Estimated by a model fitted to DFT

Q: What does surrogate HSE06 give for Ca on Si's site next to F on O's site in zircon, ZrSiO4?
A: The binding energy (positive if they attract) (Ca_Si(-2) + F_O(-1) → Ca_Si–F_O(-3)) is 0.08 eV.

Task: estimate the ML-estimated HSE06 result for the 1NN complex of the Ba_Mg substitutional defect with the K-on-Mg substitution in MgO in Fm-3m.
Answer: binding energy for Ba_Mg(0) + K_Mg(0) → Ba_Mg–K_Mg(0) 0.5 eV